Estimated by a model fitted to DFT

| Formula | Space group | System | Theory | Remark | Result |
|---|---|---|---|---|---|
| Pt | - | migration of the Ca_Pt–V_Pt pair | ML-predicted r2SCAN | - | migration barrier 1.75 eV |
| CuAu-I ordered InGaAs2 | P-4m2 | Se on As's site next to interstitial Cr, an ordered alloy | ML-estimated HSE06 | - | pair binding energy (Fermi level in the middle of the gap, positive if bound) -0.27 eV |
| wurtzite GaN | P63mc | Cu on Ga's site next to Te on N's site | ML-estimated HSE06 | - | pair binding energy (Cu_Ga′′ + Te_N• ⇌ (Cu_Ga-Te_N)′, positive if bound) 1.78 eV |
| C-type Sc₂O₃ | - | nearest-neighbor Ti_Sc–V_Sc pair | surrogate HSE06 | shallow levels aren't counted | (2−/+) transition level above the valence band 1.56 eV |
| MgO | Fm-3m | S on O's site next to interstitial N | estimated HSE06 | shallow levels aren't counted | (2+/3+) triple donor level above the valence band 1.07 eV |
| monoclinic Ga₂O₃ | - | molybdenum atom occupying a gallium lattice site paired with vanadium in an interstitial position | ML-estimated HSE06 | - | pair binding energy (Mo_Ga•• + vanadiumᵢ••• ⇌ (Mo_Ga-vanadiumᵢ)•••••, positive if bound) -1.81 eV |
| AlN | - | nearest-neighbor Ca_Al–Sn_Al pair | ML-predicted HSE06 | shallow levels aren't counted | (+/2+) double donor level above the valence band 0.11 eV |
| baddeleyite-type HfO₂ | - | nearest-neighbor Nb_Hf–Ti_Hf pair | estimated HSE06 | - | pair binding energy (Nb_Hf• + Ti_Hf• ⇌ (Nb_Hf-Ti_Hf)••, positive if bound) -0.1 eV |
| 4H-SiC | P6₃mc, hexagonal | nearest-neighbor F_C–In_C pair | surrogate HSE06 | - | pair binding energy (neutral pair from neutral constituents, positive if bound) 3.35 eV |
| 2H-WS₂ | - | nearest-neighbor Li_W–Li_W pair | estimated HSE06 | - | pair binding energy (Fermi level at the conduction band minimum, positive if bound) -1.33 eV |
| θ-Al₂O₃ | C2/m, monoclinic | nearest-neighbor Mg_Al–Feᵢ pair | ML-estimated HSE06 | - | pair binding energy (Mg_Al′ + Feᵢ••• ⇌ (Mg_Al-Feᵢ)••, positive if bound) 2.1 eV |
| ZrO2 | P42/nmc | Ag migration by the interstitial mechanism, tetragonal, charge +1 | estimated r2SCAN | - | migration barrier 1.63 eV |
| rutile TiO₂ | P4₂/mnm, tetragonal | nearest-neighbor Ba_Ti–La_Ti pair | ML-estimated HSE06 | - | pair binding energy (Ba_Ti× + La_Ti′ ⇌ (Ba_Ti-La_Ti)′, positive if bound) 0.32 eV |
| Si | - | nearest-neighbor Sc_Si–Nᵢ pair | ML-predicted HSE06 | - | pair binding energy (neutral pair from neutral constituents, positive if bound) 1.68 eV |
| α-quartz SiO₂ | - | nearest-neighbor Mg_Si–Oᵢ pair | surrogate HSE06 | shallow levels aren't counted | (0/+) donor level above the valence band 1.37 eV |
| β-Si3N4 | P63/m | Hf on Si's site next to In on Si's site | estimated HSE06 | - | pair binding energy (Fermi level at the valence band maximum, positive if bound) 0.14 eV |
| Ge | - | interstitial vanadium diffusion, q = +3 | ML-HSE06 | - | migration barrier 1.03 eV |
| rutile GeO₂ | P4₂/mnm, tetragonal | migration of the Ga_Ge–V_Ge pair, q = -5 | ML-estimated r2SCAN | - | migration barrier 2.53 eV |
| antiferrodistortive SrTiO₃ | - | nearest-neighbor Al_Ti–Te_O pair | ML-estimated HSE06 | shallow levels aren't counted | (3+/5+) transition level above the valence band 0.86 eV |
| cubic BN | F-43m, cubic | nearest-neighbor La_B–S_N pair | ML-estimated HSE06 | shallow levels aren't counted | (−/0) acceptor level above the valence band 5.68 eV |
| rutile SnO₂ | - | nearest-neighbor Ta_Sn–Snᵢ pair | estimated HSE06 | shallow levels aren't counted | (+/2+) double donor level above the valence band 2.63 eV |
| cubic In₂O₃ | - | nearest-neighbor Sb_In–Si_In pair | ML-predicted HSE06 | - | pair binding energy (Sb_In•• + Si_In• ⇌ (Sb_In-Si_In)•••, positive if bound) -0.23 eV |